# Predictions of a model fitted to DFT for real and hypothetical materials (not simulated directly)

Within ML-r2SCAN meta-GGA, Ge4PtTi5 (#59) is found to have a lowest plasmon energy of 18.0 eV.
the hexagonal Er(10-11)/tetragonal Pr2O2Te(101) interface was studied in ML-r2SCAN+rVV10 with HSE06 band edges (remark: this method failed a lab check; 4f levels left out), where its EF − Ev at the interface equals 2.07 eV.
Nb2Ni3S8 (#55) was studied in ML-r2SCAN meta-GGA, where its bulk modulus under hydrostatic loading equals 30 GPa.
Within ML-r2SCAN meta-GGA, Zr2Co2Sn (P-421m) is found to have a C66 of 73.9 GPa.